formula, functional, mass density ρ_m [g/cm3]
Si21Te44Se35 glass (at.%), an ML model of a learned potential, 4.2
amorphous As60Al31Y9 oxide, an ML model of a learned potential, 3.5